| Crystal | Symmetry | Method | Estimated E_gap [eV] |
|---|---|---|---|
| K2SCl4 | P4/mmm, tetragonal | ML-HSEsol | 3.4 |